Estimates, from a fitted model

For each compound: ML-estimated CTE [10⁻⁶/K]; ML-estimated Debye temperature Θ_D [K]; ML-estimated melting point [kelvin]; ML-estimated total thermal conductivity [W/(m K)]; ML-estimated atomic volume Ω [Å³ per atom]
ZnGeSe3 is 10.5, 218, 994, 1.74, 24.4
Fe$_{1.05}$Mn$_{0.007}$Al$_{0.003}$Ge$_{0.96}$H$_{6}$O$_{6}$ is 15.7, 516, 741, 2.23, 8.17
CoMn$_{2}$O$_{3}$ is 12.0, 473, 1793, 5.0, 10.72
CoLiP is 16.7, 432, 1322, 15.7, 12.88
Tl$_{0.97}$Ga$_{0.03}$ is 30.6, 79.0, 523, 33.4, 28.5
K2ZnO2 is 21.2, 309, 1115, 2.47, 17.80
AlC$_{4}$NiTa$_{6}$ is 7.6, 399, 2532, 14.3, 12.81
GdKO$_{6}$Zr$_{2}$ is 7.6, 518, 2375, 2.74, 13.82